Estimates, from a fitted model

compound | ML-estimated formation enthalpy [eV/atom]
Cd3N2 (cadmium nitride) | 0.25
GdCd3 intermetallic | -0.32
KAgS | -0.79
Mn0.56Co0.44PS3 | -0.59
Sr3Co2(SiO4)3 | -2.88
Li2ZnP4O12 | -2.47
dysprosium gadolinium oxide DyGdO3 | -3.84
rubidium zirconium copper iodide RbZrCuI7 | -1.00